We used a machine-learned model to estimate what the named method would give for every value below; these are not calculations or measurements. Some random noise has been added.

The value we adopt for the ML-estimated HSE06 hybrid DFT binding energy (energy released when two neutral defects form a neutral pair) of MoTe₂ monolayer with an empty Mo lattice site sitting right next to one vanadium atom in place of a host Te atom is 2.97 eV.
For a Pt–Ti defect pair (Ptᵢ–Tiᵢ) in zinc-blende CSi, the ML-estimated HSE06 hybrid DFT complex binding energy (isolated defects minus complex) for neutral defects is 2.67 eV.
The entry for the O-Hf pair (O_C–Hf_i) in C (No. 227) records the ML-estimated HSE06 hybrid DFT pairing energy (neutral defects, positive if bound) as 6.9 eV.
Question: For interstitial F next to interstitial W in CaF2 (Fm-3m), what is the binding energy Eb for neutral defects (positive means attraction) in ML-estimated HSE06 hybrid DFT? Answer: about 6.5 eV.
Note that the ML-estimated HSE06 hybrid DFT binding energy (neutral pair from neutral constituents, positive if bound) for the C_O-Sc_Si complex in alpha-quartz SiO2 (No. 154) is 1.62 eV.
